We used a machine-learned model to estimate what the named method would give for every value below; these are not calculations or measurements. Some random noise has been added.

The complex binding energy (sum of the two neutral formation energies minus that of the neutral pair) for an empty Mg lattice site and one Zn atom in place of a host Mg atom on neighbouring sites in MgO, according to ML-estimated HSE06, is about 0.7 eV.
For a system consisting of a defect pair in BeO with Ni at an interstitial site next to a vacant Be site (remark: all defects neutral), the ML-estimated HSE06 pairwise binding energy is 11.0 eV.
The short answer is that the ML-estimated HSE06 defect-pair binding energy (all species neutral, positive for attraction) for interstitial F and substitutional Hf on the Sn site on neighbouring sites in SnO2 is 1.01 eV.
In ML-estimated HSE06, the pair binding energy associated with the Ru_i defect and the Zn_Sc substitutional defect on neighbouring sites in bixbyite Sc2O3 (remark: all defects neutral) is about 4.8 eV.
Question: For the Ta_i defect directly beside the Mn interstitial in polar orthorhombic HfO2, what is the pair dissociation energy (energy needed to split the neutral pair into isolated neutral defects) in ML-estimated HSE06? Answer: about 0.8 eV.
For a pair of adjacent defects in rutile SnO2 comprising a single S atom replacing O and the Ba-on-Sn substitution, we find the ML-estimated HSE06 association energy (energy released on pairing, with all species neutral) to be about 0.6 eV.
As for Cu2O (Pn-3m) containing Ca occupying one Cu site and an interstitial Ti atom as nearest neighbours, the pair binding energy (neutral charge states, negative if unbound) with ML-estimated HSE06 comes out at 1.30 eV.
With the ML-estimated HSE06 functional, the pair binding energy (energy of the isolated neutral defects minus that of the neutral pair) for a complex of a single W atom replacing Be and the Cd_Be substitutional defect at nearest-neighbour separation in BeO (P63mc) works out to 0.56 eV.
For the binding energy (energy released when two neutral defects form a neutral pair) for C occupying one Ce site and a vacant O site side by side in CeO2 (Fm-3m), the ML-estimated HSE06 value is 0.8 eV.
The binding energy for the 1NN complex of the O monovacancy with a single Pd atom replacing Sc in Sc2O3 (remark: all defects neutral), according to ML-estimated HSE06, is 1.6 eV.
Turning to the nearest-neighbour pair of a single S adatom and the V_W defect in monolayer WSe2, the ML-estimated HSE06 neutral-pair binding energy (positive when the pair is more stable than its separate neutral parts) amounts to 1.54 eV.
